Approximate values from a learned model for known or invented materials:

With ML-DFT-r2SCAN, we obtain for Np3Te2 in Pnma a K0 of 55 GPa.
Calculations on H5Ag3 in Amm2 with ML-DFT-r2SCAN yield a K0 of 56 GPa.
Calculations on Ni2CoTiSb4 in P-1 with ML-r²SCAN+rVV10 yield a K0 of 115 GPa.
Calculations on Ru3V in P-3m1 with ML-DFT-r2SCAN yield a K0 of 295 GPa.